crystal; space group; system; theory; remark; trap level Et − Ev (0/-) [eV]
Sr₃SiO; Pnma, #62; Li_Sr; ML-HSE06; further charges may be stable; 0.00
KAuSe; Cmcm; N on Se's site; ML-r2SCAN+rVV10 with HSE06 band edges; further charges may be stable; 1.73
WSrO₄; P4/nbm, #125; Hᵢ; ML-DD-RSH-CAM; further charges may be stable; 5.97
TaGaO₄; P2/c, #13; Hᵢ; ML-HSE06; further charges may be stable; 4.81
Ag₂Cs₄GeTe₂O₉; P4̄m2, #115; v_O; ML-DD-RSH-CAM; further charges may be stable; 4.12
Cu2HgSiTe4; I-42m; Cu on Hg's site; ML-DD-RSH-CAM; further charges may be stable; 0.02
Mg₂FCl₃; R3̄m, #166; S_Cl; ML-HSE06; further charges may be stable; 3.19
Al₃Ba₃As₅; R3̄c, #167; Mg_Al; ML-r2SCAN+rVV10 with HSE06 band edges; further charges may be stable; 0.16
CuAlGeS4; I-4; N on S's site; ML-HSE06; further charges may be stable; 1.15
α-Li₃BO₃; -; F_O; ML-r2SCAN with HSE06 band edges; further charges may be stable; 5.31
GaBe₂AgO₄; I4̄2m, #121; N_O; ML-DD-RSH-CAM; further charges may be stable; 2.57
K3Ag3P2; R-3m; interstitial P; ML-r2SCAN+rVV10 with HSE06 band edges; further charges may be stable; 1.14
HfO₂; P2₁/c, #14; N_O; ML-PBE0; further charges may be stable; 2.50
AlSe; P6̄m2, #187; Ag_Se; ML-HSE06; further charges may be stable; 1.15
MgCaSrP₂; P3m1, #156; v_P; ML-r2SCAN with HSE06 band edges; further charges may be stable; 2.15
NdKS₂; R3̄m, #166; F_S; ML-HSE06; "further charges may be stable; 4f levels left out"; 3.34
TlNdS2; R-3m; P on S's site; ML-HSE06; "further charges may be stable; 4f levels left out"; 0.18
MnP₄; Cc, #9; Hᵢ; ML-r2SCAN with HSE06 band edges; further charges may be stable; 1.46
ordered Mg₀.₅Zn₀.₅Se; P4̄m2, #115; Fe_Mg; ML-r2SCAN+rVV10 with HSE06 band edges; further charges may be stable; 2.96
TaSn₂Pb₄SbO₁₃; P2₁, #4; C_O; ML-HSE06; further charges may be stable; 1.77
AlN; P6₃mc, #186; Ti_Al; ML-HSE06; further charges may be stable; 5.04
AlCdSiN₃; Cc, #9; Al_Si; ML-HSE06; further charges may be stable; 0.52
Zr₁₆ScLu₁₅O₅₆; C2, #5; N_O; ML-r2SCAN with HSE06 band edges; further charges may be stable; 2.00
orthorhombic Ca₂Ge; -; Li_Ca; ML-r2SCAN with HSE06 band edges; further charges may be stable; 0.00